{"formula": "Ca4Rh3Ag", "sg": "P4/mmm", "xc": "ML-r2SCAN", "maximum Drude plasma frequency [eV]": 4.84}
{"formula": "triclinic Nb5Rh4Zn", "sg": "P1", "xc": "ML-r2SCAN", "maximum Drude plasma frequency [eV]": 4.71}